Estimates, from a fitted model

compound | ML-estimated point of fusion [kelvins]
BaAgB3Te6, 1019
Na2Hg3S4, 921
RuOF2, 952
Rb3PdI5, 696
P-3m1 Eu2H3Cl, 1119
Rb4HgI6, 698
Al3Ru2, 1940
K2MgGe5O12, 1389